Surrogate-model predictions

* Im-3m Na(110) on Fm-3m HfB12(110): surrogate r2SCAN+rVV10 work of separation 1.97 J/m²
* I4/mmm Y2BiO2(101) on R-3m RbErS2(0001): surrogate r2SCAN+rVV10 (remark: this method failed a lab check: work of separation) work of separation 0.86 J/m²